crystal; symmetry; system; method; thermal diffusivity α (lattice only) [mm²/s]
SrHBr; P4/nmm; at 300 kelvin; ML-DFT-r2SCAN; 2.42
BaMgSnTe3; Cmcm; at 300 kelvin; ML-r2SCAN+rVV10; 0.62
SrLaNaSe3; Pnma; at 300 K; ML-r2SCAN+rVV10; 1.20
K2CaVSn3O12; P-1; at 300 kelvin; ML-DFT-r2SCAN; 0.78
Mg2SeS; R3m; at 300 K; ML-r2SCAN+rVV10; 13.2
YWN3; Ama2; at 300 kelvin; ML-DFT-r2SCAN; 2.91
NaY4CrSe2S6; P1; at 300 kelvin; ML-DFT-r2SCAN; 1.14
Be2GaPN4; I-4; at 300 K; ML-DFT-r2SCAN; 34.0
Cu3(AsO4)2; P-1; at 300 kelvin; ML-r2SCAN+U; 2.54
Bi2FeSe4; Fd-3m; at 300 K; ML-r2SCAN+rVV10; 0.97
CaYScO4; Pnma; at 300 K; ML-DFT-r2SCAN; 2.46
C5H5AgO4; P21; at 300 kelvin; ML-r2SCAN+rVV10; 0.48
KNaNi4Ag2F12; P4/mmm; at 300 kelvin; ML-r2SCAN+U; 0.67
ScAlF6; R-3; at 300 kelvin; ML-DFT-r2SCAN; 2.37
Ga3Te3As2PO9; I41/a; at 300 kelvin; ML-DFT-r2SCAN; 1.08
YBSe3; Pm; at 300 kelvin; ML-r2SCAN+rVV10; 1.15
ordered MgSe0.8S0.2; P3m1; at 300 kelvin; ML-r2SCAN+rVV10; 9.1
AgCdInSe3; Cm; at 300 K; ML-r2SCAN+rVV10; 0.56
Ag2PbS2; Pnnm; at 300 kelvin; ML-DFT-r2SCAN; 0.320
ZnGa2Se4; Fd-3m; at 300 kelvin; ML-DFT-r2SCAN; 2.05
Ba9Sr3Ti10Pt2O36; I-42d; at 300 K; ML-DFT-r2SCAN; 0.89
Cs6Rb2HfSnO8; P1; at 300 kelvin; ML-DFT-r2SCAN; 0.370
Mg2TeSe; R3m; at 300 K; ML-r2SCAN+rVV10; 9.4
Sr6BiRh(BO3)6; R-3; at 300 K; ML-r2SCAN+U; 0.68
AcBi2O4I; P4/mmm; at 300 kelvin; ML-DFT-r2SCAN; 2.50
RbCdScTe3; Cmcm; at 300 K; ML-r2SCAN+rVV10; 0.86
NaScS2; R-3m; at 300 kelvin; ML-DFT-r2SCAN; 3.34
Gd3As3Se8S4; P63mc; at 300 kelvin; ML-DFT-r2SCAN; 0.45
KVNi12O17; Pna21; at 300 kelvin; ML-DFT-r2SCAN; 1.79
Sr6TiO8; Fm-3m; at 300 kelvin; ML-DFT-r2SCAN; 1.72
Sr5Sb2O2; P4/mmm; at 300 kelvin; ML-r2SCAN+rVV10; 2.00
MgSiO3; Cmcm; at 300 kelvin; ML-DFT-r2SCAN; 5.0